Estimated by a model fitted to DFT

InGaZnO4 (P2/m), 1NN complex of Zr on the Ga sublattice with an interstitial F atom, an ordered alloy by estimated HSE06 => complex binding energy, Zr_Ga(+1) + F_i(+1) → Zr_Ga–F_i(+2) 0.12 eV
HfZrO4 (Pc), one Ta atom in place of a host Hf atom adjacent to the Sr-on-Zr substitution, an ordered alloy by surrogate HSE06 => binding energy (positive if they attract) (Sr_Zr(-2) + Ta_Hf(+1) → Sr_Zr–Ta_Hf(-1)) 0.5 eV
α-Al2O3, Fe at an Al site next to a Si atom occupying an Al site by ML-predicted HSE06 => pair binding energy at total charge -1 1.19 eV
4H-SiC (P63mc), Sb on Si's site next to vanadium (V, which isn't a vacancy) on Si's site by ML-HSE06 hybrid DFT => binding energy (positive if they attract) (Sb_Si(+1) + vanadium_Si(+1) → Sb_Si–vanadium_Si(+2)) -0.33 eV
SiGe, ordered as zinc blende (the real alloy is random), C on the Si sublattice immediately neighbouring O substituting for Si by ML-HSE06 => binding energy of the +1 complex 0.36 eV
hafnon, HfSiO4, complex of Nb at a Si site and Sn in place of one Hf atom by ML-predicted HSE06 => binding energy (attraction positive) for Nb_Si(0) + Sn_Hf(-2) → Nb_Si–Sn_Hf(-2) 0.85 eV
monoclinic HfO2, 1NN complex of Fe occupying one Hf site with an extra Cu atom between lattice sites by ML-predicted HSE06 => energy gain upon Fe_Hf(-2) + Cu_i(+1) → Fe_Hf–Cu_i(-1) 1.29 eV
cubic Y2O3 (Ia-3), Ti on Y's site next to interstitial Li by surrogate HSE06 => binding energy (positive if they attract) (Ti_Y(-1) + Li_i(+1) → Ti_Y–Li_i(0)) 0.78 eV
zinc-blende BAs, tin substituting for boron beside substitutional potassium on the boron sublattice by ML-predicted HSE06 => binding energy associated with K_B(-2) + Sn_B(+1) → K_B–Sn_B(-1) 0.59 eV
β-Si3N4, P_N-P_Si pair by ML-estimated HSE06 => binding energy (positive if they attract) (P_N(0) + P_Si(+1) → P_N–P_Si(+1)) 0.76 eV
orthorhombic Si2N2O, Mg_Si-Ti_Si complex by estimated HSE06 => binding energy with pair and constituents neutral 0.76 eV
silicon, Cl interstitial and an extra C atom between lattice sites side by side by surrogate HSE06 => binding energy for all-neutral constituents 2.21 eV
h-BN (P63/mmc), substitutional Y on the B site directly beside Ge occupying one B site by estimated HSE06 => binding energy at E_F = the conduction band's bottom 0.45 eV
wurtzite GaN, Mo in place of one Ga atom beside an As atom occupying a Ga site by estimated HSE06 => complex binding energy, As_Ga(+2) + Mo_Ga(+2) → As_Ga–Mo_Ga(+4) -1.6 eV
2H-MoS2, complex of W replacing a Mo atom and Zr substituting for Mo by ML-estimated HSE06 => energy lowering upon pairing, W_Mo(0) + Zr_Mo(-2) → W_Mo–Zr_Mo(-2) -0.13 eV
diamond, S-on-C substitution with substitutional Te on the C site as its nearest neighbour by ML-HSE06 => E_B (neutral) 2.71 eV
β-Ga2O3, fluorine interstitial paired with interstitial oxygen by estimated HSE06 => binding energy (Fermi level at mid-gap) 0.53 eV
germanium, nearest-neighbor pair of interstitial Cu and the Ge vacancy by ML-predicted HSE06 => binding energy for E_F pinned at the valence band's top 1.01 eV
2H-WSe2, B on W's site next to Cu on W's site by ML-predicted HSE06 => pair binding energy at total charge 0 0.78 eV
CuAu-I ordered InGaAs2, Hf replacing an In atom next to interstitial Na, an ordered alloy by ML-HSE06 => binding energy of the complex formed via Hf_In(+1) + Na_i(+1) → Hf_In–Na_i(+2) -0.31 eV
hexagonal La2O3 (P-3m1), Li_i defect and N occupying one O site on neighbouring sites by ML-predicted HSE06 => pair binding energy (N_O(-1) + Li_i(-1) → N_O–Li_i(-2)) 0.08 eV
rutile SnO2 (P42/mnm), complex of the N_O substitutional defect and the F interstitial at nearest-neighbour separation by ML-estimated HSE06 => binding energy (positive if they attract) (N_O(+4) + F_i(0) → N_O–F_i(+4)) 1.84 eV
MgO (Fm-3m), C on O's site next to interstitial Fe by ML-estimated HSE06 => binding energy for C_O(0) + Fe_i(+1) → C_O–Fe_i(+1) 2.05 eV
wurtzite AlN, Fe_Al-Sn_Al pair by estimated HSE06 => binding energy (positive if they attract) (Fe_Al(-1) + Sn_Al(-1) → Fe_Al–Sn_Al(-2)) -0.11 eV